{"formula": "Pmn21 Ag3PSe4(110) on P-4m2 InGaP2(100) [zincblende (110)]", "xc": "ML-r²SCAN+rVV10 with HSE06 band edges", "valence offset (film less substrate) [eV]": -0.19}
{"formula": "Td-MoTe2/ML WSi2N4", "xc": "ML-r²SCAN+rVV10 with HSE06 band edges", "remark": "this method failed a lab check", "electron barrier [eV]": 1.68}
{"formula": "ThMg2Ge2", "sg": "P-3m1, trigonal", "xc": "ML-r2SCAN", "bulk modulus [GPa]": 68}
{"formula": "NaPO(SO4)2", "sg": "P21/c, monoclinic", "xc": "ML-HSE06", "predicted band gap [eV]": 7.25}